{"compound": "Y4Pt2Al", "space_group": "R-3m", "method": "ML-DFT (r2SCAN)", "ε2^inter(0.5 eV)": 62}
{"compound": "HfTiOs", "space_group": "I4mm", "method": "ML-DFT (r2SCAN)", "ε2^inter(0.5 eV)": 34.4}
{"compound": "K2YPd5As2", "space_group": "Aem2", "method": "ML-DFT (r2SCAN)", "ε2^inter(0.5 eV)": 26.8}
{"compound": "YSe5Ga", "space_group": "P4/mmm", "method": "ML-DFT (r2SCAN)", "ε2^inter(0.5 eV)": 12.3}
{"compound": "YHf4ScRu2", "space_group": "Imm2", "method": "ML-DFT (r2SCAN)", "ε2^inter(0.5 eV)": 58}
{"compound": "YRuGa4", "space_group": "Pmma", "method": "ML-DFT (r2SCAN)", "ε2^inter(0.5 eV)": 26.3}
{"compound": "Sc5MgAu4", "space_group": "P4/mmm", "method": "ML-DFT (r2SCAN)", "ε2^inter(0.5 eV)": 73}
{"compound": "Fe5Si2Ni21Ir15Rh21", "space_group": "C2/m", "method": "ML-DFT (r2SCAN)", "ε2^inter(0.5 eV)": 170}
{"compound": "MgCaAgAu", "space_group": "F-43m", "method": "ML-DFT (r2SCAN)", "ε2^inter(0.5 eV)": 65}
{"compound": "Ca4InBN2", "space_group": "Amm2", "method": "ML-DFT (r2SCAN)", "ε2^inter(0.5 eV)": 11.4}
{"compound": "Ti3Mo4C7", "space_group": "P3m1", "method": "ML-DFT (r2SCAN)", "ε2^inter(0.5 eV)": 36.9}
{"compound": "LaPt4ZnP2", "space_group": "P4/mmm", "method": "ML-DFT (r2SCAN)", "ε2^inter(0.5 eV)": 39.9}
{"compound": "Cu2GeTe3", "space_group": "Imm2", "method": "ML-r²SCAN+rVV10", "ε2^inter(0.5 eV)": 12.5}
{"compound": "CoRuSiP", "space_group": "Pmn21", "method": "ML-DFT (r2SCAN)", "ε2^inter(0.5 eV)": 14.5}
{"compound": "MoGe2Pt6", "space_group": "C2/m", "method": "ML-DFT (r2SCAN)", "ε2^inter(0.5 eV)": 77}
{"compound": "Ca3FeNi2", "space_group": "P4/mmm", "method": "ML-DFT (r2SCAN)", "ε2^inter(0.5 eV)": 54}